Surrogate-model predictions

compound & method & remark & ideal work of separation (W$_{sep}$) [J/m^2] \\
\hline
Ag(110) on a GeF$_{2}$(011) substrate & ML-r2SCAN+rVV10 & this method failed a lab check: work of separation & 0.49 \\
AgAlTe$_{2}$(103) on a Li$_{2}$O(111) substrate & ML-r2SCAN+rVV10 & - & 0.27 \\
LaSn$_{3}$(100) on a HfN(100) substrate & ML-r2SCAN+rVV10 & - & 1.66 \\
ZrMo$_{2}$(100) on a Cu$_{3}$VS$_{4}$(100) substrate & ML-r2SCAN+rVV10 & this method failed a lab check: work of separation & 2.73 \\
SrCN$_{2}$(01$\bar{1}$2) on a Bi$_{2}$O$_{2}$Se(103) substrate & ML-r2SCAN+rVV10 & - & 0.69 \\
In(001) on a BeF$_{2}$(10$\bar{1}$1) substrate & ML-r2SCAN+rVV10 & this method failed a lab check: work of separation & 0.43 \\
Pnma Cr3C2(100) on P4/mmm MnPt(110) & ML-r2SCAN+rVV10 & - & 4.17 \\
SnNb$_{2}$O$_{6}$(100) on a BeSiN$_{2}$(100) substrate & ML-r2SCAN+rVV10 & - & 1.37 \\
cubic ZnS(100) on a BaTiF$_{6}$(01$\bar{1}$2) substrate & ML-r2SCAN+rVV10 & - & 0.36 \\
IrGe(001) on a Pd$_{2}$Si(11$\bar{2}$1) substrate & ML-r2SCAN+rVV10 & - & 2.77 \\
Ni$_{3}$S$_{2}$(10$\bar{1}$1) on an In$_{4}$Se$_{3}$(100) substrate & ML-r2SCAN+rVV10 & this method failed a lab check: work of separation & 1.02 \\
Imma Zn2SnO4(010) [spinel (110)] on Fm-3m SnF3(110) & ML-r2SCAN+rVV10 & - & 1.68 \\